Estimated by a model fitted to DFT

crystal  functional  remark  result
CoSi (001) covered by Pd (111)  surrogate r2SCAN+rVV10  this method has passed no lab check, and failed one on pairs that react  separation work 3.81 J/m^2
I4/mcm Pt3Ge(101) on P63mc ZnO(0001)B  surrogate r2SCAN+rVV10  this method failed a lab check: work of separation  ideal work of separation (W_sep) 1.85 J/m^2